Every entry in this file is a machine-learned estimate of what the listed functional would return, not a calculated or measured result. Some random noise has been added.

The estimated HSE06 prediction for the overall binding energy of a vacant site bordered by two Se and one As in substitutional positions in diamond cubic silicon (remark: all defects neutral) is 7.1 eV.
Note on H on O's site next to interstitial N in HfSiO4 (I41/amd): binding energy (positive if they attract) (between neutral defects) with estimated HSE06 is 5.0 eV.
For a vacancy of Si next to interstitial S in zinc-blende SiGe (F-43m, an ordered alloy), the binding energy (positive if they attract) (between neutral defects) at the estimated HSE06 level of theory is 2.61 eV.
According to estimated r2SCAN, the interface segregation energy (lowest-energy interface site minus semiconductor bulk site) for ScSi on Ge(100) with a substitutional Sb atom at the interface (remark: an idealized interface) equals about -1.61 eV.
With exchange and correlation described by estimated HSE06, the association energy (neutral pair from neutral constituents, positive = bound) for substitutional ruthenium neighboring substitutional vanadium in Si is about 1.9 eV.
According to estimated HSE06, the E_b (neutral pair from neutral constituents, positive if bound) for the Taᵢ–O_Si complex in Si-I equals about 2.6 eV.
For an extra B atom between lattice sites where NiSi₂ meets Si(110) (remark: an idealized interface), we find the estimated r2SCAN solute segregation energy (energy with the dopant at its preferred interface site less that with it in the semiconductor) to be -1.56 eV.
